# Predictions of a model fitted to DFT for known or invented materials

| crystal | symmetry | theory | spin splitting ΔE$_{VB}$ [meV] |
|---|---|---|---|
| monoclinic Na$_{2}$ZrSeS$_{2}$ | No. 12 | ML-r²SCAN + SOC | 0.00 |
| TaF5 | C2/m | ML-r²SCAN + SOC | 0.00 |
| SrAgP2O7 | I-4 | ML-r²SCAN + SOC | 4.12 |
| monoclinic FSbAt$_{4}$ | No. 12 | ML-r²SCAN + SOC | 0.00 |
| orthorhombic calcium yttrium silver telluride CaYAgTe$_{3}$ | No. 62 | ML-r²SCAN + SOC | 0.00 |
| orthorhombic cesium silver vanadium sulfide CsAg$_{2}$VS$_{4}$ | No. 40 | ML-r²SCAN + SOC | 0.10 |
| tetragonal Sr$_{3}$ScSbAs$_{2}$O$_{12}$ | No. 123 | ML-r²SCAN + SOC | 0.00 |
| triclinic TiNi$_{3}$Sb$_{2}$P$_{2}$S$_{14}$ | No. 2 | ML-r²SCAN + SOC | 0.00 |